Calculated results with some random noise added

Crystal  Symmetry  System  Theory  Remark  Result
α-quartz SiO2  P3221  substitutional Hf on the Si site with the Zr_Si substitutional defect as its nearest neighbour  approximate HSE06  -  E_B (neutral) -0.86 eV
β-Si3N4  -  nearest-neighbour pair of the Hf-on-Si substitution and an extra O atom between lattice sites  approximate HSE06  -  binding energy for Hf_Si(0) + O_i(0) → Hf_Si–O_i(0) 0.36 eV
HfO2  Pca21  C migration by the interstitial mechanism, polar orthorhombic, charge -2  approximate r2SCAN  -  long-range migration barrier (along [0 0 1]) 0.88 eV
quartz-type GeO2  -  interstitial Al atom, q = +3  approximate r2SCAN  -  migration barrier (along [0 0 1]) 0.28 eV
wurtzite GaN  P63mc  one H atom in an interstitial position adjacent to the Cd_Ga substitutional defect  approximate HSE06  -  binding energy (Fermi level at the conduction band's bottom) 0.49 eV
Si2N2O  Cmc21  Cl_i, q = +1, orthorhombic  approximate r2SCAN  -  rate-limiting migration barrier (along [0 0 1]) 0.34 eV
zinc-blende GaAs  -  S on As's site next to Sn on Ga's site  approximate HSE06  -  binding energy evaluated at the conduction band's bottom 0.39 eV
zinc-blende AlAs  -  Zn in interstitial configuration in charge state 0  approximate r2SCAN  -  migration barrier (in all three dimensions) 1.02 eV
alpha-Al2O3  -  one Hf atom in place of a host Al atom directly beside the Hf-on-Al substitution  approximate HSE06  -  0/-1 ionization level above the VBM 6.99 eV
bulk hexagonal BN  -  N_B-H_i pair  approximate HSE06  the host may rearrange around N_B–H_i(-1)  transition level above valence band (0/-1) 3.49 eV
wurtzite AlN  -  N atom at an interstitial site next to a N atom at an interstitial site  approximate HSE06  -  binding energy of the pair in charge state -1 1.13 eV
alpha-Ge  -  Ge vacancy adjacent to an interstitial H atom  approximate HSE06  -  fixed-charge binding energy for v_Ge(-2) + H_i(-1) → v_Ge–H_i(-3) 1.36 eV
InGaZnO4  P2/m  Hf migration by the interstitial mechanism, ordered crystalline, charge +4  approximate r2SCAN  In r2SCAN a form with the displaced host atom further from the guest, or the host further rearranged, lies up to 0.9 eV below the lowest compact form  kinetic barrier to long-range diffusion (along [0 1 0]) 1.75 eV
zincite (ZnO)  -  interstitial H and a single N atom replacing O side by side  approximate HSE06  -  binding energy (attraction positive) for N_O(-1) + H_i(+1) → N_O–H_i(0) 1.71 eV
hafnon, HfSiO4  -  complex of substitutional fluorine on the oxygen sublattice and nitrogen in place of one oxygen atom  approximate HSE06  the host may rearrange around F_O–N_O(-2); the host may rearrange around F_O(-1)  binding energy (positive if they attract) (F_O(-1) + N_O(-1) → F_O–N_O(-2)) -0.55 eV
cuprite Cu2O  -  magnesium in place of one copper atom next to nitrogen in place of one oxygen atom  approximate HSE06  Mg_Cu–N_O(+1) has rearranged away from the named sites  binding energy associated with Mg_Cu(+1) + N_O(0) → Mg_Cu–N_O(+1) 0.6 eV
monoclinic ZrO2  -  Sc in place of one Zr atom beside a Ge atom occupying a Zr site  approximate HSE06  -  association energy for Ge_Zr(0) + Sc_Zr(0) → Ge_Zr–Sc_Zr(0) 0.51 eV
HfZrO4  Pc  nearest-neighbor pair of substitutional La on the Zr sublattice and La on the Hf site, an ordered alloy  approximate HSE06  -  binding energy in the neutral charge state 0.66 eV
hexagonal La2O3  P-3m1  substitutional F on the O site in the first coordination shell of a single La vacancy  approximate HSE06  F_O–v_La can rearrange into a lower defect  ε(-3/-4) − E_V 5.4 eV
4H-SiC  -  one O atom in an interstitial position next to substitutional B on the C site  approximate HSE06  -  thermodynamic +2/+1 level above the valence band 0.42 eV
BeO  P63mc  interstitial P diffusion, wurtzite, charge +5  approximate r2SCAN  In r2SCAN another form that isn't compact lies up to 0.1 eV below the one that the barrier counts from  rate-limiting migration barrier (within the (0 0 1) plane) 3.18 eV
zinc-blende GaP  F-43m  Mg_Ga-V_Ga pair  approximate HSE06  Mg_Ga–v_Ga can rearrange into a lower defect  thermodynamic charge transition level (-3/-4) from the valence band 2.02 eV
zinc-blende InP  -  Ga_In with a neighbouring V_In in the -3 charge state  approximate r2SCAN  -  migration energy (in all three dimensions) 2.35 eV
diamond  -  O on C's site next to O on C's site  approximate HSE06  -  position of the +2/+1 level above the VBM 1.04 eV
bixbyite In2O3  -  Mn_int(+3), unpaired electrons: 4  approximate HSE06  r2SCAN's barrier changed by +0.40 eV from the smaller supercell to the larger, so it may not be converged in the cell's size  migration barrier (in all three dimensions) 1.1 eV
silicon  -  In_Si substitutional defect and the Ni interstitial side by side  approximate HSE06  -  thermodynamic 0/-1 level above the valence band 0.79 eV
SnO2  P42/mnm  interstitial N in the +3 charge state, rutile  approximate r2SCAN  -  migration energy (along [0 0 1]) 0.48 eV
In0.5Ga0.5As, with In and Ga in alternate (001) planes (the real alloy is mostly random)  -  S on As's site next to a vacancy of In  approximate HSE06  v_In can rearrange into a lower defect  pair binding energy at total charge -2 1.23 eV
rhombohedral LaAlO3  -  Al vacancy with Sr substituting for La as its nearest neighbour  approximate HSE06  -  binding energy of the pair in charge state -4 -0.38 eV
cubic Y2O3  Ia-3  O vacancy and the Ca_Y substitutional defect on neighbouring sites  approximate HSE06  -  binding energy in the neutral charge state 3.73 eV